Task: estimate the ML-DFT-r2SCAN result for La4Al2BAu2N8 (P4mm).
Answer: L* 52.0

Q: What does ML-DFT-r2SCAN give for Hf3Zr2Zn3Ru (Pm-3m)?
A: The L* is 79.1.

Task: estimate the ML-DFT-r2SCAN result for Mg2Ce3TaN6 (C2/m).
Answer: L* 57.4

Task: estimate the ML-r2SCAN+rVV10 result for Ce4BiHf2 (P31m).
Answer: L* 80.1

Q: What does ML-DFT-r2SCAN give for Hf3Ti3MnAs4P3 (R-3m)?
A: The L* is 72.9.

Q: What does ML-r2SCAN+rVV10 give for EuSnOTe2 (P4/nmm)?
A: The L* is 63.5.

Q: What does ML-DFT-r2SCAN give for Zr3HfRh4 (I4/mmm)?
A: The L* is 71.7.

Task: estimate the ML-DFT-r2SCAN result for ScPdZn (Imma).
Answer: L* 77.8

Q: What does ML-DFT-r2SCAN give for TiV (Cmmm)?
A: The L* is 76.1.

Q: What does ML-DFT-r2SCAN give for Y2IrZn (P4/mmm)?
A: The L* is 72.2.

Task: estimate the ML-DFT-r2SCAN result for Zr4SNb2P (P-6m2).
Answer: L* 78.8

Task: estimate the ML-DFT-r2SCAN result for InGe5 (P3).
Answer: L* 75.6

Task: estimate the ML-r2SCAN+rVV10 result for Bi6As2PTe3 (C2/m).
Answer: L* 90.4

Q: What does ML-DFT-r2SCAN give for Ca2MgIr2Te (Ibam)?
A: The L* is 73.1.

Q: What does ML-DFT-r2SCAN give for Ti4RhC2S (P-6m2)?
A: The L* is 76.0.

Task: estimate the ML-DFT-r2SCAN result for WMoC2 (R-3m).
Answer: L* 80.0

Q: What does ML-r2SCAN+rVV10 give for Bi2NiS5 (R-3m)?
A: The L* is 68.6.

Task: estimate the ML-r2SCAN+rVV10 result for Ba2CaPd4Y3 (P-4m2).
Answer: L* 75.3

Task: estimate the ML-DFT-r2SCAN result for Ho2BAs2 (R-3).
Answer: L* 64.9

Q: What does ML-DFT-r2SCAN give for Y4NiRu3 (I4/mmm)?
A: The L* is 72.7.

Task: estimate the ML-DFT-r2SCAN result for SbGe15 (Pm).
Answer: L* 73.1

Q: What does ML-DFT-r2SCAN give for Zn15Rh15Au2 (Cm)?
A: The L* is 78.9.

Task: estimate the ML-DFT-r2SCAN result for Ba4Pt5Cd (C2/m).
Answer: L* 70.9

Q: What does ML-r2SCAN+rVV10 give for Ce3CSb (P63/mmc)?
A: The L* is 69.5.

Q: What does ML-DFT-r2SCAN give for Sr4BiSn3O12 (Im-3m)?
A: The L* is 43.7.

Task: estimate the ML-DFT-r2SCAN result for RhCu7Al6 (R3m).
Answer: L* 80.4

Task: estimate the ML-DFT-r2SCAN result for Mg8IrAl2 (C2/m).
Answer: L* 87.6

Q: What does ML-DFT-r2SCAN give for Sc15Nb3Cu8Au4 (Pna21)?
A: The L* is 77.7.

Task: estimate the ML-DFT-r2SCAN result for BaCaNi5Al5 (Pmmm).
Answer: L* 76.1

Task: estimate the ML-DFT-r2SCAN result for ZrIn5 (Cm).
Answer: L* 86.6

Task: estimate the ML-DFT-r2SCAN result for Ca2Sc3Pd (R-3m).
Answer: L* 80.8

Task: estimate the ML-DFT-r2SCAN result for TiZn4 (Imma).
Answer: L* 75.5